Calculated results with some random noise added

Calculations on gallium hopping between interstitial positions in rhombohedral lanthanum aluminate (R3̄c, no. 167) (q=+1) with approximate DFT-HSE06 yield a migration energy (Em) for three-dimensional transport of 0.64 eV. With approximate DFT-r2SCAN, we obtain for vacancy-assisted diffusion of substitutional silver on niobium sites in niobium a migration energy (Em) for three-dimensional transport of 0.79 eV. Calculations on P migration by the interstitial mechanism in TiO2 (P42/mnm) (rutile, charge +5) with approximate DFT-r2SCAN (remark: In r2SCAN a form with the displaced host atom further from the guest, or the host further rearranged, lies up to 0.5 eV below the lowest compact form) yield a [0 0 1] migration barrier of 0.57 eV. With approximate DFT-r2SCAN, we obtain for calcium hopping between interstitial positions in magnesium oxide (q=+2) (remark: r2SCAN's barrier changed by -0.37 eV from the smaller supercell to the larger, so it may not be converged in the cell's size; In r2SCAN a form with the displaced host atom further from the guest, or the host further rearranged, lies up to 0.2 eV below the lowest compact form) a migration energy (Em) for three-dimensional transport of 2.54 eV. With approximate DFT-r2SCAN, we obtain for P migration by the vacancy mechanism in GaAs (F-43m) (zinc-blende, on As's site, paired with a vacancy of As, charge +1) a migration energy (Em) for three-dimensional transport of 2.7 eV. Calculations on zirconium hopping between interstitial positions in gallium phosphide (q=+1, unpaired electrons: 3) with approximate DFT-r2SCAN (remark: If the spin changes on the way, to 1 unpaired electrons, the barrier in r2SCAN could be as low as 1.49 eV; If the spin changes on the way, to 1 unpaired electrons, the barrier in HSE06 could be as low as 1.59 eV) yield a migration energy (Em) for three-dimensional transport of 2.23 eV. Calculations on argon hopping between interstitial positions in zircon-type ZrSiO₄ (I4₁/amd, no. 141) (q=0) with approximate DFT-r2SCAN (remark: In r2SCAN a form with the displaced host atom further from the guest, or the host further rearranged, lies up to 0.2 eV below the lowest compact form) yield a [0 0 1] migration barrier of 0.13 eV. With approximate DFT-HSE06, we obtain for vacancy-assisted diffusion of substitutional phosphorus on nitrogen sites in gallium nitride (q=+1) a migration energy (Em) for three-dimensional transport of 5.13 eV.